TiY on an a-Al$_{2}$O$_{3}$ substrate, interfacial oxygen 2 nm⁻² was studied in ML-r2SCAN (remark: a learned potential made the glass), where its unrelaxed work of separation equals 3.79 J/m^2.